# Approximate values from a learned model for materials that may not exist (not simulated directly)

RbN2F11 (space group #140)
functional: ML-r2SCAN
CB1–CB2 separation: 0.2 eV

BaSn2Bi (space group #63)
functional: ML-r2SCAN+rVV10
ħω of the lowest plasmon: 11 eV